Estimated by a model fitted to DFT

| crystal | space group | case | method | migration barrier [eV] |
|---|---|---|---|---|
| SiC | F-43m | Si-site Cl with an adjacent Si vacancy [+2], 3C | ML-predicted r2SCAN | 5.59 |